Machine-learning estimates, not calculations

| Formula | Functional | Work of separation [J/m²] |
|---|---|---|
| full-Heusler Co2FeAl(111) on top of hexagonal TaS2(0001) | estimated r2SCAN+rVV10 | 1.91 |
| cubic HfRu(110) on top of cubic RhSi(110) | estimated r2SCAN+rVV10 | 4.3 |